These calculated values have been blurred a little, so none is exact

approximate hybrid DFT (HSE06) predicts that the Va_{Al}-Ga_{Al} complex in 2H-AlN (remark: Ga_Al–v_Al can rearrange into a lower defect; v_Al can rearrange into a lower defect) has an E_bind (Ga_{Al}^{0} + Va_{Al}^{2-} -> (Ga_{Al}-Va_{Al})^{2-}, energy cost of separating the pair) of 0.33 eV.
approximate hybrid DFT (HSE06) predicts that C on Ga's site next to Li on Ga's site in wurtzite GaN (P63mc) (remark: the host may rearrange around C_Ga–Li_Ga(+2)) has an E_bind (p-type limit, EF = Ev, energy cost of separating the pair) of 1.69 eV.
approximate hybrid DFT (HSE06) gives the Va_{C}-Ge_{Si} complex in 4H-SiC an E_bind (p-type limit, EF = Ev, energy cost of separating the pair) of 0.31 eV.
approximate hybrid DFT (HSE06) gives the Va_{O}-Mg_{Hf} complex in monoclinic HfO2 an E_bind (neutral defects, energy cost of separating the pair) of 6.3 eV.
approximate hybrid DFT (HSE06) predicts that the N_{O}-Al_{Ti} complex in anatase TiO2 (remark: Al_Ti–N_O(+6) may not be converged; the host may rearrange around Al_Ti(+1); the host may rearrange around N_O(+7); N_O(+7) may not be converged) has an E_bind (Fermi level at the host's own trapped hole's level, energy cost of separating the pair) of 1.43 eV.
approximate hybrid DFT (HSE06) gives the O_{i}-Si_{Ga} complex in monoclinic InGaZnO4 (P2/m) (alloy in an ordered configuration) an E_bind (Si_{Ga}^{1+} + O_{i}^{0} -> (Si_{Ga}-O_{i})^{1+}, energy cost of separating the pair) of 0.24 eV.
approximate hybrid DFT (HSE06) predicts that the Va_{O}-Hf_{Y} complex in cubic Y2O3 has an E_bind (Hf_{Y}^{1+} + Va_{O}^{1+} -> (Hf_{Y}-Va_{O})^{2+}, energy cost of separating the pair) of 0.04 eV.
approximate hybrid DFT (HSE06) gives the Zn_{Si}-Ge_{Si} complex in diamond cubic Si an E_bind (Ge_{Si}^{0} + Zn_{Si}^{0} -> (Ge_{Si}-Zn_{Si})^{0}, energy cost of separating the pair) of -0.21 eV.
approximate hybrid DFT (HSE06) predicts that the La_{Al}-Ge_{Al} complex in alpha-Al2O3 has an E_bind (Ge_{Al}^{1+} + La_{Al}^{2+} -> (Ge_{Al}-La_{Al})^{3+}, energy cost of separating the pair) of 0.3 eV.
approximate hybrid DFT (HSE06) predicts that Ge on Si's site next to Hf on Si's site in alpha-quartz SiO2 (P3221) has an E_bind (Ge_{Si}^{0} + Hf_{Si}^{0} -> (Ge_{Si}-Hf_{Si})^{0}, energy cost of separating the pair) of 0.02 eV.